As a reference point, R3m RbI0.3Br0.7O3 has an ML-estimated elastic stiffness constant C44 of 19.6 GPa.
The material of interest, InAs0.01P0.99, has an ML-estimated band gap of 1.57 eV.